Rough figures, taken from calculations and perturbed at random.

Within approximate r²SCAN with HSE06 band edges, the electron barrier for HfGa3 on ZnS(001) (remark: this method failed its lab check) comes to about 1.12 eV.
The binding energy (positive if they attract) (between neutral defects) obtained with approximate HSE06 for a nearest-neighbor H_i–Vac_Zn pair in ZnSe is 3.48 eV.
Evaluating the migration barrier (in all three dimensions) for Cr diffusing interstitially in ZnTe (net charge 0, unpaired electrons: 4) (remark: The search reached its limit of time before it had tried every likely hop, so a lower path is likelier than usual; In r2SCAN, at the highest saddle, a mostly filled level lies 0.15 eV above the host's conduction edge, so with that method's gap the defect may not hold this charge there; The lowest form's or the saddle's largest moves, in the smaller cell and then in HSE06, add up to over 0.8 Å, so HSE06's value is less sure) with approximate r2SCAN gives 0.33 eV.
For the energy relative to the main interface site (in place of Ge, in the second atomic layer of Si0.5Ge0.5) for Si0.5Ge0.5 on (001) Si with Be substitution for either Ge or Si at the interface (sheet concentration of 1.69×10¹⁴ atoms/cm²) (remark: the alloy is an ordered stand-in), the approximate HSE06 value is 0.09 eV.
Note on a TaN(11-20) (P-62m)/trigonal Te(10-10) Schottky contact (remark: this method failed a lab check: a barrier's change between two metals on one substrate): electron barrier with approximate r²SCAN+rVV10 with HSE06 band edges is about 0.39 eV.
Method: approximate HSE06; property: metastable transition level below conduction band (+6/+5); structure: a nearest-neighbor Ge_Zr–C_O pair in monoclinic ZrO2 (remark: the host may rearrange around C_O–Ge_Zr(+6); C_O–Ge_Zr(+6) may not be converged); value: about 2.36 eV.
Note on Ta diffusing interstitially in ordered crystalline InGaZnO4 (#10, net charge +5) (remark: The r2SCAN search in the smaller supercell gave a path whose top lies 0.4 eV above this path's highest saddle in that same cell; In r2SCAN a form with the displaced host atom further from the guest, or the host further rearranged, lies up to 1.2 eV below the lowest compact form): migration barrier (along [0 1 0]) with approximate HSE06 is 1.8 eV.
Here the upper bound on the migration barrier (in all three dimensions) for W diffusing interstitially in polar orthorhombic HfO2 (#29, doubly positive) is given by approximate r2SCAN as about 3.93 eV.
With the approximate PBE0 functional, the transition level above valence band (+1/0) for a nearest-neighbor Vac_Si–P_Si pair in hafnon (HfSiO4) (remark: P_Si–v_Si(+1) can rearrange into a lower defect; P_Si–v_Si can rearrange into a lower defect) works out to about 2.4 eV.
For reference, the approximate r2SCAN binding energy (positive if they attract) (F_C(+1) + P_Si(+1) → F_C–P_Si(+2)) for a nearest-neighbor P_Si–F_C pair in 4H-SiC is 0.35 eV.
Using approximate HSE06, we find that the top of the highest hop in which the guest moves for the Se–vacancy pair moving on the Te sublattice in ZnTe (net charge 0) is 1.4 eV.
Entry for the Ni–vacancy pair moving on the Rh sublattice in Rh: approximate r2SCAN activation energy of diffusion = 3.4 eV.
Result for the Al0.8Ca0.2O0.85N0.37/4H-SiC interface (remark: a learned potential made the glass), approximate r²SCAN with hybrid band edges level, hole barrier: about 1.04 eV.
